ML-r²SCAN gives SiO2/HfO2 (amorphous, oxide dipole layer with Sm/Ta = 50/50) (remark: a learned potential made the glass; this method failed a lab check; the HfO2 is largely crystalline) a threshold shift of -0.246 V.

ML-r2SCAN+rVV10 with HSE06 band edges gives F on Te's site in InGa2Te3 (C2/m) (in the growth that favours it most) (remark: further charges may be stable) a formation energy with Fermi level in mid gap of 1.38 eV.